Sr4NBr5 (No. 71) by ML-r2SCAN+rVV10 → CBM effective mass 0.47 m_0
K2Cr2USe6 (C2/m) by ML-r2SCAN → CBM effective mass 1.43 m_0
Ba2Mg2C5S5F12 (No. 166) by ML-r2SCAN+rVV10 → CBM effective mass 4.5 m_0
P12H8FN3 (No. 2) by ML-r2SCAN+rVV10 → CBM effective mass 2.25 m_0
Rb3Ag(SeO4)2 (P-3m1) by ML-r2SCAN → CBM effective mass 0.50 m_0
K2PrBr5 (Pnma) by ML-r2SCAN+rVV10 → CBM effective mass 2.65 m_0
potassium copper molybdenum fluoride (KCu2MoF8) (No. 2) by ML-r2SCAN+rVV10 → CBM effective mass 8.6 m_0
La18Pt2O15F32 (No. 4) by ML-r2SCAN → CBM effective mass 20.3 m_0
Fr2NaCeCl6 (Fm-3m) by ML-r2SCAN+U+rVV10 → CBM effective mass 36 m_0
holmium scandium nitride (HoSc3N4) (No. 9) by ML-r2SCAN → CBM effective mass 0.28 m_0
C12H12N2Te2S2 (No. 115) by ML-r2SCAN+rVV10 → CBM effective mass 2.64 m_0
CaCrO(PO4) (No. 19) by ML-r2SCAN+U → CBM effective mass 4.0 m_0